Surrogate-model predictions

crystal	symmetry	case	theory	result
monoclinic HfO2	P21/c	Ti on Hf's site next to interstitial H	ML-predicted hybrid DFT (HSE06)	pairing energy (positive = bound) for neutral defects 2.28 eV
4H-SiC	P6$_3$mc	C-on-Si antisite adjacent to the Co interstitial	ML-estimated hybrid DFT (HSE06)	pairing energy (positive = bound) for Fermi level in the middle of the gap 0.91 eV